## a-Zr₀.₅₃Y₀.₂₈La₀.₁₃Hf₀.₀₆O₁.₈
ML-r²SCAN+rVV10 results
remark: a learned potential made the glass
modulus of elasticity in tension: 123 GPa

## amorphous aluminum lanthanum boron oxynitride (Al₀.₅₃La₀.₃₂B₀.₁₅O₀.₃₀₉N₀.₇₉₄)
ML-r²SCAN+rVV10 results
remark: a learned potential made the glass
modulus of elasticity in tension: 117 GPa